Surrogate-model predictions for known or invented materials.

KSmS$_{2}$(10$\bar{1}$4) on top of Cu$_{2}$CdGeSe$_{4}$(001)
functional: ML-r2SCAN+rVV10 with HSE06 band edges
remark: 4f levels left out
valence offset (film less substrate): -1.02 eV

YNiSb(110) on top of Si(110), lattice match 3
functional: ML-r2SCAN+rVV10 with HSE06 band edges
valence offset (film less substrate): 0.27 eV